Estimates, from a fitted model

For each compound: ML-estimated band gap [electronvolts]; ML-estimated enthalpy of formation ΔH_f [eV/atom]; ML-estimated Debye θ [kelvin]; ML-estimated coefficient of thermal expansion [10⁻⁶ K⁻¹]; ML-estimated thermal conductivity [W m⁻¹ K⁻¹]
Pr₂Zn₃H₃N₅ | 2.35 -0.65 390 11.2 3.40
NdFe7O12 | 1.97 -1.99 550 9.3 5.7
Ge0.11Sn0.89Se0.9S0.1 | 0.89 -0.43 190 15.8 0.68
magnesium nickel oxide (Mg₀.₂₂Ni₀.₇₈O) | 3.89 -1.67 650 11.3 17.6
Na₄MgSi₂Te₆ | 2.11 -0.79 180 25.2 0.62
SrNaF3 | 10.41 -3.70 390 25.4 2.86
calcium copper cadmium arsenide (CaCuCdAs₂) (P3̄m1, #164) | 0.88 -0.62 260 16.2 1.86
LiGa0.21In0.79Se2 | 2.68 -0.99 230 10.0 3.04